Crystal	Space group	Theory	Shear modulus [GPa]
orthorhombic Zn₂MgAl	#52	ML-r2SCAN meta-GGA	30
Al6Fe3Ir6Rh	R-3	ML-r2SCAN meta-GGA	117
triclinic Sr₅Tl₄Hg₅O₁₆	#1	ML-r²SCAN+rVV10	24
monoclinic Mn₄OH₈	#9	ML-r²SCAN+U	25
tetragonal BaLaGdZrO₆	#115	ML-r2SCAN meta-GGA	69
tetragonal HgIn₈Ge₂	#139	ML-r2SCAN meta-GGA	7
Ag7MgCu4Al4	P-43m	ML-r2SCAN meta-GGA	36
triclinic Ra₃Nb₂O₂(AsO₄)₄	#2	ML-r2SCAN meta-GGA	25
CoHPO3·H2O	Pmn21	ML-r²SCAN+U	24
PbZr11O24	Cm	ML-r2SCAN meta-GGA	70
triclinic Si₂Ir₅Pd₅	#2	ML-r²SCAN+rVV10	84
tetragonal Sc₃Ti₄Zn₅In₂Rh	#139	ML-r2SCAN meta-GGA	51
monoclinic Pt₂SiAs	#11	ML-r2SCAN meta-GGA	47
rhombohedral Cu₂CdGe₃S₈	#166	ML-r2SCAN meta-GGA	39
Ni3As2O8	Cmce	ML-r2SCAN meta-GGA	75
tetragonal VCuSi₂	#119	ML-r2SCAN meta-GGA	113
trigonal Hf₂NNi₂	#164	ML-DFT (PBEsol)	70
Y2O2P	P-3m1	ML-r2SCAN meta-GGA	58
orthorhombic Ti₂ReNi₂Zn	#63	ML-r2SCAN meta-GGA	76
cubic AuRh₂Te₄	#227	ML-r²SCAN+rVV10	19
rhombohedral SbAg₃Cl₆	#148	ML-r2SCAN meta-GGA	7
orthorhombic SrCaAg₂	#51	ML-r2SCAN meta-GGA	15
monoclinic Li₁₃Mg₂NpPo₂O₁₈	#12	ML-r2SCAN meta-GGA	54
cubic PuRh₂Sn	#225	ML-r2SCAN meta-GGA	32